Values estimated by a neural network for possibly hypothetical materials:

Calculations on O5Sc2Zr [P21/c] with ML-r²SCAN (remark: without LO-TO splitting) yield a top zone-centre optical mode of 746 1/cm.
Calculations on glassy Se55S21Ga13Sb11 with ML-r2SCAN+D3 (remark: a learned potential made the glass) yield an estimated band gap excluding tail states of 1.21 eV.
With ML-r2SCAN with HSE06's shift, we obtain for glassy Si0.65Zn0.35O0.99N0.44 (remark: a learned potential made the glass; this method failed a lab check) an estimated optical gap E_opt from Tauc extrapolation of 4.18 eV.
Calculations on a (1 1 -1)-oriented surface of C2Hf8N4O3Zr6 [C2/m] with ML-r²SCAN yield a vacuum work function of 3.20 eV.
Calculations on a (1 0 0)-oriented surface of BaMgRh3Zn [Cmmm] with ML-r2SCAN+rVV10 yield a vacuum work function of 3.46 eV.
With ML-r²SCAN, we obtain for glassy Ge49In26P25 (remark: a learned potential made the glass) a total dielectric constant (electronic + ionic) of 22.6.
Calculations on glassy SiO2-Al2O3-TiO2 (molar ratio 85.6:7:7.5) with ML-r²SCAN (remark: a learned potential made the glass) yield a formation energy of -2.95 eV per atom.
With ML-r2SCAN+rVV10, we obtain for the (11-23) surface of Ca3BiP [R-3c] an E_surf of 0.82 J/m².